# Learned estimates of DFT results for possibly hypothetical materials

With ML-r²SCAN, we obtain for orthorhombic ordered FeCoAs0.8P1.2 (space group Pmn21, #31) a G of 125 GPa.
With ML-r2SCAN+U+rVV10, we obtain for trigonal TlPbSbI6 (space group P312, #149) a predicted bandgap of 2.15 eV.